- orthorhombic Y4GeCBi (space group Cmcm, no. 63): ML-r2SCAN meta-GGA Poisson ratio (ν) 0.26
- C9H10ClSO (space group P-1): ML-r2SCAN+rVV10 Poisson ratio (ν) 0.31
- cubic NdPd3Te4 (space group Pm-3n, no. 223): ML-r2SCAN meta-GGA Poisson ratio (ν) 0.38
- rhombohedral Y2PtAs2 (space group R-3c, no. 167): ML-r2SCAN meta-GGA Poisson ratio (ν) 0.30
- tetragonal Th2Pd2Sb (space group P4/mbm, no. 127): ML-r2SCAN meta-GGA Poisson ratio (ν) 0.37
- YbY3In3Ga3Rh3 (space group Pmc21): ML-r2SCAN meta-GGA Poisson ratio (ν) 0.33
- tetragonal Li8MgNi (space group P4mm, no. 99): ML-r2SCAN meta-GGA Poisson ratio (ν) 0.30
- trigonal La6Ag2Mn (space group P-3m1, no. 164): ML-r2SCAN meta-GGA Poisson ratio (ν) 0.32